Machine-learning estimates for possibly hypothetical materials (not calculations)

Q: What does ML-DFT-r2SCAN give for Rb4HgF6 (R-3c)?
A: The effective mass (holes) is 17.5 m_0.

Q: What does ML-r2SCAN with HSE06 band edges give for YGa2 on InGaP2(110) (remark: this method failed a lab check)?
A: The barrier height ΦBn is 0.71 eV.

Q: What does ML-r2SCAN+rVV10 with HSE06 band edges give for CuPd(110) on HfO2(−111) (baddeleyite structure)?
A: The barrier height ΦBn is 2.32 eV.

Q: What does an ML model of the study of adsorption in HSE06 (starting from r2SCAN+rVV10's structures) give for the (11-1) surface of TbFe2SiC (C2/c)?
A: The HSE06 adsorption energy of CO is -2.30 eV.